crystal  symmetry  case  theory  remark  result
Na5ScIn2F14  P2/c  (121) surface  ML-r2SCAN meta-GGA  -  specific surface energy 0.5 J m-2
U2Cs3Br11  R3, no. 146  -  ML-r2SCAN+U+rVV10 and HSE06  -  ε_s 6.5
amorphous Al0.81Si0.19O0.62N0.65  -  -  ML-r2SCAN with HSE06's shift  a learned potential made the glass; this method failed a lab check  estimated optical band gap E_g from the Tauc plot 4.5 eV
amorphous Ta2O5/Y2O3-doped ZrO2 (8.7 mol% Ta2O5 and 6.9 mol% Y2O3)  -  -  ML-r2SCAN with HSE06's shift  a learned potential made the glass; this method failed a lab check  estimated optical band gap E_g from the Tauc plot 5.0 eV
β-Lu2Si2O7(110)/cubic CaTe(100) interface  -  -  ML-r2SCAN+rVV10 with HSE06 band edges  -  hole barrier from Lu2Si2O7 into CaTe -3.7 eV
orthorhombic Ba2ZnAs2(110) grown on trigonal CaMg2As2(0001)  -  -  ML-r2SCAN+rVV10  this method failed a lab check  W_sep 0.7 J m-2
Pd2Gd3  Pbam, no. 55  -  ML-r2SCAN meta-GGA  -  shear modulus 18 GPa
InxAl1−xAs (x = 0.5)/In0.625Al0.3125Ga0.0625As heterojunction on InP(001)  -  -  ML-HSE06 + spin-orbit coupling  this method failed a lab check  hole barrier from In0.5Al0.5As into In0.625Al0.3125Ga0.0625As -0.1 eV
Al2O3 with a Pb3Be metal gate  -  -  ML-r2SCAN meta-GGA  a learned potential made the glass; this method failed a lab check  EWF 3.9 eV
SnAlInO5  P21/c, no. 14  -  ML-r2SCAN, quasi-harmonic to first order  -  r2SCAN-calculated average linear thermal expansivity at T = 300 K 4 ×10⁻⁶ K⁻¹
Ga2Ti3I  P4132, no. 213  -  ML-r2SCAN meta-GGA  -  ρ(300 K) 109 micro-ohm cm
amorphous Se86Si14  -  -  ML-r2SCAN meta-GGA  a learned potential made the glass  static dielectric constant 7.0
ordered GeSe0.875S0.125  P-1, no. 2  Co_Ge  ML-HSE06 hybrid DFT  further charges may be stable  (0/-1) thermodynamic transition level above the valence band edge 1.0 eV
(001) ordered Zn0.6Mg0.4S surface  P21, no. 4  -  ML-r2SCAN meta-GGA  -  ionization potential (IP) 6.7 eV
(103) GaZr4N3 surface  P21/m, no. 11  -  ML-RPBE  -  energy of nitrogen adsorption with the revised Perdew–Burke–Ernzerhof (RPBE) functional -1.4 eV
Fm-3m TaN(100) on I4/mmm SrO2(001)  -  -  ML-r2SCAN+rVV10  this method failed a lab check  W_sep 4.8 J m-2